About these data: all values are estimated by a machine-learned model of the named method and are neither calculated nor measured. Some random noise has been added.

With the ML-estimated HSE06 hybrid DFT functional, the pair binding energy (neutral pair from neutral constituents, positive means attraction) for the Be-Se pair (BeGe–SeGe) in diamond-cubic germanium (#227) works out to 2.05 eV.
We report the ML-estimated r2SCAN meta-GGA interfacial work of separation (both surfaces relaxed, impurity retained by the one that binds it more strongly) for the Pb(001)/Sn-terminated Zr₂SnC(0001) (211 MAX type) interface with 2.9 atoms of C per square nanometre (remark: not checked against measurements) as about 0.6 J m-2.
The ML-estimated r2SCAN meta-GGA result for the dopant segregation energy (positive if the dopant prefers the semiconductor interior to every interface site) of vanadium at an interstitial site at the interface of SiGe(001) with an overlayer of Er₅Si₃ (remark: an idealized interface) is -1.9 eV.
According to ML-estimated HSE06 hybrid DFT, the E<sub>bind</sub> (positive if bound) for neutral defects for the tantalum–zirconium complex (Ta<sub>i</sub>–Zr<sub>i</sub>) in Ge equals 1.55 eV.
Estimated binding energy (isolated defects minus complex) for neutral defects for a B_Ga-Ta_In pair in InGaZnO4 (IGZO) (P2/m, No. 10, ordered alloy) (ML-estimated HSE06 hybrid DFT): about 0.5 eV.
For Cr(110) bonded to YAlO₃(001) (orthorhombic perovskite type) with 1.2e15 atoms/cm² of H in between (remark: not checked against measurements), ML-estimated r2SCAN meta-GGA gives the interfacial work of separation as about 1.2 J m-2.
